# Values estimated by a neural network (not simulated directly)

When Cu2Ni3W (0 1 0) (Cm) is calculated with ML-r2SCAN meta-GGA, the work function is 4.83 eV. We ran ML-r2SCAN+rVV10 on a-GeSeS (atomic ratio Ge:Se:S = 25:36:39) (remark: a learned potential made the glass) and found that its formation energy is -0.19 eV/atom. When a-Sr21.7Si16.8La2.5O59 is calculated with an ML model of a learned potential, the density is 3.91 g/cm³. We ran ML-r2SCAN+rVV10 on amorphous Al40Si36Y24 oxide (remark: a learned potential made the glass) and found that its Young's modulus is 102 GPa. We ran ML-r2SCAN meta-GGA on BrI4Pb2Rb (1 0 -2) (C2/m) and found that its surface energy is 0.12 J/m2. We ran ML-GGA-PBEsol on Ir3ZnC (Pm-3m) and found that its bulk modulus is 297 GPa. We ran ML-r2SCAN meta-GGA on GeRhY (2 0 1) (Pnma) and found that its work function is 3.53 eV. When an amorphous SiO2–HfO2 dielectric stack incorporating a layer of Ba–Zr–O with cation fractions of 50% Ba and 50% Zr is calculated with ML-r2SCAN meta-GGA (remark: a learned potential made the glass; this method failed a lab check; the HfO2 is largely crystalline), the threshold shift is -0.860 V.